Compound	Space group	Theory	Zone-center wavenumber ν_LO of the highest longitudinal mode [1/cm]
SrRhF6	P-1	ML-r2SCAN	666
Ca2Y(CO3)2F3	Pbcn	ML-r2SCAN	1599
YYb3O6	Ia-3	ML-r2SCAN	598
Ra3NiTa2O9	P-3m1	ML-r2SCAN+U	781